Estimated by a model fitted to DFT

Crystal & Case & Theory & Remark & Transition level below conduction band (+1/0) [eV] \\
\hline
c-indium oxide & lanthanum replacing indium next to silicon replacing oxygen & surrogate DFT-HSE06 & shallow levels aren't counted & 0.27 \\